Estimates for ideal, clean interfaces

| Compound | Functional | Remark | Result |
|---|---|---|---|
| Bi2Te2S(0001) (R-3m)/SrAgP(10-12) (P63/mmc) | ML-r2SCAN+rVV10 | - | ideal work of separation (W_sep) 0.67 J m-2 |
| Fm-3m PbS(100) on Pm-3m BaSnO3(110) | ML-r2SCAN+rVV10 | - | ideal work of separation (W_sep) 0.93 J m-2 |
| P21/c MoO2(010) on R-3 ZnPdF6(01-12) | ML-r2SCAN+rVV10 | this method failed a lab check: work of separation | ideal work of separation (W_sep) 1.72 J m-2 |
| Pm-3m LaPd3(111) on R-3m Pt2Te3(0001) | ML-r2SCAN+rVV10 | - | ideal work of separation (W_sep) 1.48 J m-2 |
| V3Ge(100) (Pm-3n)/PtSn(10-11) (P63/mmc) | ML-r2SCAN+rVV10 | - | ideal work of separation (W_sep) 3.37 J m-2 |
| K(110) on MgWO4(−111) (wolframite structure) | ML-r2SCAN+rVV10 | this method failed a lab check: a work of adhesion's change between two substrates | separation work 0.73 J m-2 |
| MgAu(100) (Pm-3m)/AgSbF6(100) (Ia-3) | ML-r2SCAN+rVV10 | this method failed a lab check: work of separation | ideal work of separation (W_sep) 4.02 J m-2 |
| CdZnTe2(112) (P-4m2) [zincblende (110)]/SnSe(100) (Pnma) | ML-r2SCAN+rVV10 | - | ideal work of separation (W_sep) 0.26 J m-2 |
| P4/mmm SrNb4O6(001) on Im-3m Cs(100) | ML-r2SCAN+rVV10 | - | ideal work of separation (W_sep) 1.15 J m-2 |
| Pm-3m TmAu(100) on P6/mmm SrPd5(10-10) | ML-r2SCAN+rVV10 | - | ideal work of separation (W_sep) 4.2 J m-2 |
| I41/amd Sn(100) on R-3m NaInSe2(01-12) | ML-r2SCAN+rVV10 | this method failed a lab check: work of separation | ideal work of separation (W_sep) 0.38 J m-2 |
| Sm(0001) (P63/mmc)/ZnSiO3(100) (C2/c) | ML-r2SCAN+rVV10 | this method failed a lab check: work of separation | ideal work of separation (W_sep) 2.64 J m-2 |
| Fm-3m Ni(100) on Pnma Nb2C(100) | ML-r2SCAN+rVV10 | - | ideal work of separation (W_sep) 3.79 J m-2 |
| CuZn(110) deposited on ZnWO4(010) | ML-r2SCAN+rVV10 | this method failed a lab check: a work of adhesion's change between two substrates | separation work 0.67 J m-2 |
| Hf(10-10) (P63/mmc)/TiH2(101) (I4/mmm) | ML-r2SCAN+rVV10 | - | ideal work of separation (W_sep) 3.19 J m-2 |
| Cu(110) (Fm-3m)/MoP(0001) (P-6m2) | ML-r2SCAN+rVV10 | - | ideal work of separation (W_sep) 3.88 J m-2 |